Properties predicted by machine learning for possibly hypothetical materials (not first-principles results):

## C14H16Ag2F6N6O8S2 (space group C2/m)
ML-r2SCAN+rVV10 results
hole mass: 6.1 m_e

## Ba2PdH4 (space group P-62m)
ML-r2SCAN+rVV10 results
hole mass: 1.07 m_e

## Cs2YGeBr6Cl3 (space group P2221)
ML-r2SCAN+rVV10 results
hole mass: 2.41 m_e

## ScTiRuO6 (space group P-31c)
ML-DFT (r2SCAN) results
hole mass: 3.9 m_e

## Mg2Al2Si9C11 (space group P3m1)
ML-r2SCAN, averaged at 300 K, over all directions results
mean hole mass: 1.05 mₑ

## CsKBe2Ag4O5 (space group P2)
ML-DFT (r2SCAN) results
hole mass: 2.03 m_e

## PdVO3 (space group R-3)
ML-DFT (r2SCAN) results
hole mass: 2.27 m_e

## TlZn3GaGe6Te11 (space group P212121)
ML-r2SCAN+rVV10 results
hole mass: 0.57 m_e

## HfMo2O8 (space group P-3m1)
ML-r2SCAN+rVV10 results
hole mass: 4.2 m_e

## Sr3In6Bi2SeS14 (space group C2)
ML-HSE06 with spin-orbit coupling where it matters, averaged at 300 K, over all directions results
mean hole mass in HSE06: 1.41 mₑ

## RbMnRhCl6 (space group P312)
ML-r2SCAN+U+rVV10 results
hole mass: 12.4 m_e

## LaY4Bi3O16 (space group P-1)
ML-DFT (r2SCAN) results
hole mass: 5.1 m_e